TiO2(101) (I4_1/amd) with a monoclinic TaSb2(001) overlayer was studied in ML-r2SCAN+rVV10 with HSE06 band edges (remark: this method failed a lab check), where its Schottky barrier height for electrons equals 0.1 eV.

Within ML-r2SCAN+rVV10, D03 Fe3Al(110)/rhombohedral Sb2Te3(0001) (remark: this method failed a lab check) is found to have an ideal work of separation of 1.5 J/m^2.

Cu(001) on corundum-type Ga2O3(11−20) was studied in ML-r2SCAN+rVV10 (remark: this method failed a lab check), where its ideal work of separation equals 1.4 J/m^2.

Within ML-r2SCAN+rVV10, SrTe2 (No. 205) is found to have a CBM effective mass of 1.7 m0.

Within ML-r2SCAN+rVV10, the (111) surface of ZnTi2O4F2 (C2) is found to have a surface formation energy of 0.9 J/m^2.

Within ML-r²SCAN, the ordered Ga0.6Al0.4N(10-10) surface (No. 186) is found to have an ionization potential of 5.6 eV.

Within ML-r2SCAN with HSE06's shift, amorphous Y0.39W0.29La0.24Sc0.08Ox (remark: a learned potential made the glass; this method failed a lab check) is found to have an estimated Tauc gap of 4.4 eV.

Cmcm BaPd(010) on P42/nmc HfO2(101) was studied in ML-r2SCAN+rVV10 with HSE06 band edges (remark: this method failed a lab check), where its Schottky barrier height for electrons equals 1.2 eV.